Estimates, from a fitted model

For each compound: ML-estimated band-gap energy [eV]; ML-estimated bulk modulus [GPa]
Ni0.29Cu0.71Ga2O4 is 2.71, 183
I-42d CuCo0.6P0.4Se2 is 1.36, 66
Cm Hg3Rb2Br8 is 3.06, 14.0
BiFe2NaO5 is 1.79, 102
Lu0.1Dy1.9O3 is 5.07, 149
Mg2ZrSiPt2Se10 is 1.11, 46.8
Sn0.93Sc0.07O1.9524 is 4.00, 209
Gd6O11TbTl is 4.45, 131
EuHoAg0.96Cu0.04S3 is 1.99, 59
C2/c MgAgAsS3 is 2.21, 40.7
ZnLi2SiSe4 is 3.08, 43.4
Fd-3m Cr2Cd0.05Hg0.95Se4 is 0.74, 77
CaZrO0.28S2.72 is 2.29, 77
SnInPS is 0.88, 43.7
K3LuN2O8 is 4.63, 33.1
Mg2.06Hg1.94Se4 is 1.46, 48.6
PSb is 0.82, 42.0
CsEr2AgSe4 is 1.83, 47.2
Ca3Rb2O4 is 4.89, 62
C2/m Rb4CuAs2F12 is 2.98, 23.0
Ti3NaSbS8 is 1.08, 39.2
Al1.6Fe0.4O3 is 3.12, 218
VAgI1.2Cl0.8O8 is 2.45, 29.3
I0.94Br0.06 is 1.20, 8.4
Zn2NaBBr2O3 is 5.88, 29.2
C2/c Sr9Hf3Sn2Se19 is 1.69, 43.4
Li2Ba0.15Sr0.85SnS4 is 3.05, 38.7
NdHSeO5 is 4.86, 75
Na0.05K0.95AsSe2 is 1.86, 15.9
PrTbBa3S6 is 2.60, 54
HoFe0.62Cr0.38O3 is 1.89, 184
Na3Cd3InSn3As8 is 0.79, 38.0